Rough figures, taken from calculations and perturbed at random

{"compound": "GaN (gallium mononitride)", "system": "vacancy-mediated titanium diffusion on the gallium sublattice, doubly negative", "method": "approximate r²SCAN", "migration energy barrier E_m parallel to the (0 0 1) plane [eV]": 2.39}
{"compound": "polar orthorhombic hafnium(IV) oxide", "space_group": "Pca21", "system": "hydrogen–titanium defect pair (H_{i}–Ti_{Hf})", "method": "approximate HSE", "remark": "some electrons of Ti_Hf–H_i(-6) may be the host's own; Ti_Hf–H_i(-6) may not be converged", "E_bind for Ti_{Hf}′′ + H_{i}′ + 3 e⁻ -> (Ti_{Hf}-H_{i})′′′′′′ (> 0 is attractive) [eV]": 0.81}
{"compound": "β-Ga2O3", "space_group": "C2/m", "system": "Ca on Ga's site next to Zn on Ga's site", "method": "approximate HSE", "remark": "the host may rearrange around Ca_Ga–Zn_Ga(+1)", "E_bind for Ca_{Ga}× + Zn_{Ga}• -> (Ca_{Ga}-Zn_{Ga})• (> 0 is attractive) [eV]": 0.33}
{"compound": "Si (elemental silicon)", "system": "germanium–bismuth defect pair (Ge_{Si}–Bi_{Si})", "method": "approximate HSE", "E_bind for Fermi energy at the valence band edge (> 0 is attractive) [eV]": 0.29}